Estimated by a model fitted to DFT

According to surrogate r²SCAN+rVV10, the F-43m YPtSb(110)/P42/mnm SnO2(110) interface has an interfacial work of separation of 2.07 J/m².
According to surrogate r²SCAN+rVV10, the P63/mmc Nb2GaC(0001)/Fm-3m Au(111) interface has an interfacial work of separation of 4.12 J/m².